Neural-network predictions for real and hypothetical materials (not simulated directly):

Calculations on cubic LaS (100)/trigonal GeO₂ (101̄0) with ML-r²SCAN+rVV10 with HSE06 band edges (remark: this method failed a lab check) yield an electron barrier of 0.79 eV.
Calculations on Al₃₀Ge₄Se₆₆ glass with ML-r2SCAN (remark: a learned potential made the glass) yield a static dielectric constant of 8.9.
Calculations on the (0001) surface of KHoTe2 (R-3m) with ML-r²SCAN+rVV10 (remark: 4f levels left out) yield an ionization energy of 1.96 eV.
Calculations on holmium silver silicide (Ho₄Ag₇Si₆) (Im3̄m) with ML-r2SCAN yield a phonon-limited resistivity at 300 K of 44.7 μΩ cm.